Formula  Symmetry  System  Functional  Result
orthorhombic Ag2SiO3 (010)/InSe (0001) (P-6m2) heterojunction  -  -  ML-r²SCAN+rVV10 with HSE06 band edges  valence offset (film less substrate) -0.23 eV
Ag(001) on AlN(11−20) (wurtzite structure)  -  -  ML-r²SCAN+rVV10 with HSE06 band edges  electron barrier 2.97 eV
C2H30MgO18S2  R-3  S and C on each other's sites, charge: 0  ML-r²SCAN  energy to exchange two nearby atoms 1.45 eV
(111) Pr5Ca5Si6 surface  Pmna, orthorhombic  -  ML-RPBE  adsorption energy of C by RPBE 2.07 eV
PuCdSb3AsRu14  P4/mmm, tetragonal  -  ML-r²SCAN  energy of formation -0.04 eV per atom
Ru2Ta  Fd-3m, cubic  V_Ta (q = 0), Ta-rich  ML-r²SCAN  defect formation energy 2.83 eV
PdRhCoTa  Pmmm, orthorhombic  -  ML-r²SCAN  energy of formation -0.35 eV per atom
AuInSe2  I-42d  Au migration by the vacancy mechanism, path: the easiest  ML-r²SCAN on a learned potential's paths  migration barrier 0.59 eV